Estimates, from a fitted model

Columns: ML-estimated band gap [eV]; ML-estimated bulk modulus [GPa]
lithium bismuth iodide LiBiI4: 1.88, 15.1
Sr3Sn(ScSe4)2: 1.73, 46.0
Cu0.05Li0.95GaS2: 3.62, 53
Na0.25RbAg4.75P2S8: 2.49, 36.8
Ho0.08La0.92Sb5O12: 3.74, 91
cesium yttrium sulfide CsYS2: 3.89, 46.1
Cs2SnI5.7Cl0.3: 1.29, 10.3
CsAsPbO4: 3.93, 28.0
CaCu3Sn4O12: 2.36, 199
K2Ag3GeI9: 1.65, 13.2
InTe0.92S0.08: 0.52, 31.6
Sr3GaS4Cl: 3.73, 46.9
Cs2NaLaF6: 9.38, 33.3
barium zirconium tin sulfide Ba3Zr0.8Sn1.2S7: 2.15, 43.8
KGaTe2: 1.65, 19.9
indium vanadium oxide In0.77V0.23O2: 2.70, 153